* ZnGeP₂(110)/orthorhombic CaSnO₃(100): ML-r2SCAN+rVV10 with HSE06 band edges hole barrier from the film into the substrate 3.21 eV
* GaP(110)/InP(110): ML-r2SCAN+rVV10 with HSE06 band edges hole barrier from the film into the substrate 0.04 eV
* MgSc₂S₄(110)/BaCu₂O₂(101): ML-r2SCAN+rVV10 with HSE06 band edges hole barrier from the film into the substrate -0.88 eV
* Ca₃GeO(110)/trigonal GeO₂(10-11): ML-r2SCAN+rVV10 with HSE06 band edges hole barrier from the film into the substrate 5.25 eV